Surrogate-model predictions

Q: What does ML-estimated HSE06 give for Sn on In's site next to interstitial K in bixbyite In2O3 in Ia-3?
A: The binding energy (positive if they attract) (Sn_In(+1) + K_i(+1) → Sn_In–K_i(+2)) is -0.32 eV.

Task: estimate the ML-estimated HSE06 result for S on O's site next to Sn on Al's site in rhombohedral LaAlO3 in R-3c.
Answer: binding energy (positive if they attract) (S_O(+2) + Sn_Al(+1) → S_O–Sn_Al(+3)) -0.23 eV

Task: estimate the surrogate HSE06 result for Cu on Si's site next to Se on O's site in Si2N2O in Cmc21.
Answer: binding energy (positive if they attract) (Cu_Si(0) + Se_O(+2) → Cu_Si–Se_O(+2)) 4.36 eV

Q: What does ML-HSE06 give for Lu on Hf's site next to Mg on Hf's site in monoclinic HfO2 in P21/c?
A: The binding energy (positive if they attract) (Lu_Hf(-1) + Mg_Hf(+1) → Lu_Hf–Mg_Hf(0)) is 0.74 eV.

Task: estimate the ML-predicted HSE06 result for the (H_i + Re_Ga) complex in gallium antimonide (GaSb).
Answer: binding energy (positive if they attract) (between neutral defects) 0.87 eV

Task: estimate the surrogate HSE06 result for Te on C's site next to interstitial N in C in Fd-3m.
Answer: binding energy (positive if they attract) (Te_C(+1) + N_i(-1) → Te_C–N_i(0)) 2.57 eV

Q: What does ML-predicted HSE06 give for the (Li_Hf + Ba_Hf) complex in monoclinic HZO (HfZrO4) in #7 (atomically ordered alloy)?
A: The binding energy (positive if they attract) (Ba_Hf(0) + Li_Hf(0) → Ba_Hf–Li_Hf(0)) is 1.97 eV.

Q: What does surrogate HSE06 give for the (H_i + Hf_Ga) complex in gallium nitride (GaN)?
A: The binding energy (positive if they attract) (Fermi level at the conduction band's bottom) is 1.19 eV.

Q: What does ML-estimated HSE06 give for C on F's site next to interstitial Cu in CaF2 in Fm-3m?
A: The binding energy (positive if they attract) (C_F(-2) + Cu_i(-1) → C_F–Cu_i(-3)) is 0.25 eV.

Q: What does surrogate HSE06 give for the (N_i + Al_Si) complex in 4H-silicon carbide?
A: The binding energy (positive if they attract) (Fermi level at the conduction band's bottom) is -0.31 eV.

Q: What does surrogate HSE06 give for the (Be_Sn + Ag_Sn) complex in alpha-tin monoxide in #129?
A: The binding energy (positive if they attract) (Ag_Sn(-1) + Be_Sn(0) → Ag_Sn–Be_Sn(-1)) is 0.28 eV.

Task: estimate the ML-HSE06 result for the (Vac_Ge + Zr_Ge) complex in alpha-quartz germanium dioxide.
Answer: binding energy (positive if they attract) (Zr_Ge(0) + v_Ge(-4) → Zr_Ge–v_Ge(-4)) 1.05 eV